compound; functional; remark; energy of formation from the elements [eV per atom]
amorphous 45TiO₂-30HfO₂-25ZrO₂ (mol%); ML-r2SCAN+rVV10; a learned potential made the glass; -3.5
amorphous Fe80Al20 oxide; ML-r2SCAN+rVV10; a learned potential made the glass; -2.3
amorphous 28.2In₂O₃-39.7WO₃-32.1SnO₂ (mol%); ML-r2SCAN+rVV10; a learned potential made the glass; -2.0
amorphous Pd₆₂Si₃₈ alloy; ML-r2SCAN meta-GGA; a learned potential made the glass; -0.5